Approximate values: calculated results with some random noise added.

In this work, the valence offset (film less substrate) for GeTe (11-20) (R3m) grown on MgTe2O5 (001) (Pbcn) at the approximate r²SCAN+rVV10 with HSE06 band edges level is 0.3 eV.
We report the approximate r²SCAN+rVV10 with HSE06 band edges valence offset (film less substrate) for I222 Ag2BaSnSe4(001) on Pna21 MgSiN2(010) as 1.63 eV.
This section concerns In5Cl9 (01-12) (R-3c) grown on Sm2O2S (01-11) (P-3m1) (remark: 4f levels left out), whose valence offset (film less substrate) in approximate r²SCAN+rVV10 with HSE06 band edges is -1.19 eV.
We consider R3c BiFeO3(11-20) on Pnma SrSnO3(001), for which the approximate r²SCAN+rVV10 with HSE06 band edges valence offset (film less substrate) is 0.71 eV.
For Gd3NbO7 (100) (Cmcm) grown on La2Hf2O7 (110) (Fd-3m) (remark: 4f levels left out), we find the approximate r²SCAN+rVV10 with HSE06 band edges valence offset (film less substrate) to be 0.4 eV.
Within approximate r²SCAN+rVV10 with HSE06 band edges, the valence offset (film less substrate) for ZnS (110) (F-43m) grown on Ca3SiO (001) (Pnma) comes to -2.78 eV.
Modelling C2/c ZnSiO3(110) on P21/m V2O5(001) with approximate r²SCAN+rVV10 with HSE06 band edges, one finds that the valence offset (film less substrate) is about 1.21 eV.
The short answer is that the approximate r²SCAN+rVV10 with HSE06 band edges valence offset (film less substrate) for P-421m BaSe3(100) on P63mc CdS(0001)A is about 0.26 eV.
